Estimates for ideal, clean interfaces

Task: estimate the surrogate r2SCAN+rVV10 result for the cubic perovskite-type KMgF<sub>3</sub> (110)–Zr (0001) interface (remark: this method failed a lab check: a work of adhesion's change between two substrates).
Answer: interfacial cleavage energy 0.96 J m⁻²

Task: estimate the surrogate r2SCAN+rVV10 result for a cubic Rh<sub>2</sub>P (111)/hexagonal TaS<sub>2</sub> (0001) stack.
Answer: work of separation (WoS) 1.37 J m⁻²

Task: estimate the surrogate r2SCAN+rVV10 result for an orthorhombic SnS (100)/tetragonal BaTiO<sub>3</sub> (210) stack.
Answer: work of separation (WoS) 0.8 J m⁻²

Q: What does surrogate r2SCAN+rVV10 give for Ir(111) on LaInO3(100) (orthorhombic perovskite structure) (remark: this method failed a lab check: a work of adhesion's change between two substrates)?
A: The interfacial cleavage energy is 1.77 J m⁻².

Task: estimate the surrogate r2SCAN+rVV10 result for a tetragonal TiGa<sub>3</sub> (112)/orthorhombic Cs<sub>2</sub>S (100) stack (remark: this method failed a lab check: work of separation).
Answer: work of separation (WoS) 0.4 J m⁻²

Q: What does surrogate r2SCAN+rVV10 give for an orthorhombic Cu<sub>2</sub>SnTe<sub>3</sub> (121)/hexagonal Hf (10-11) stack?
A: The work of separation (WoS) is 2.67 J m⁻².

Task: estimate the surrogate r2SCAN+rVV10 result for a cubic AlAs (110)/cubic RbHgF<sub>3</sub> (110) stack.
Answer: work of separation (WoS) 2.04 J m⁻²

Q: What does surrogate r2SCAN+rVV10 give for an orthorhombic TiGe<sub>2</sub> (111)/trigonal Sc<sub>2</sub>C (01-11) stack?
A: The work of separation (WoS) is 2.61 J m⁻².

Q: What does surrogate r2SCAN+rVV10 give for a hexagonal WSe<sub>2</sub> (0001)/rhombohedral CuGaO<sub>2</sub> (01-12) stack?
A: The work of separation (WoS) is 0.42 J m⁻².

Task: estimate the surrogate r2SCAN+rVV10 result for a cubic MgCu<sub>2</sub> (100)/cubic LaSe (100) stack.
Answer: work of separation (WoS) 1.4 J m⁻²

Task: estimate the surrogate r2SCAN+rVV10 result for a cubic YIr<sub>2</sub> (111)/cubic YAg (111) stack.
Answer: work of separation (WoS) 4.32 J m⁻²

Task: estimate the surrogate r2SCAN+rVV10 result for a cubic C (110)/orthorhombic AlGaN<sub>2</sub> (010) [wurtzite (10-10)] stack.
Answer: work of separation (WoS) 2.38 J m⁻²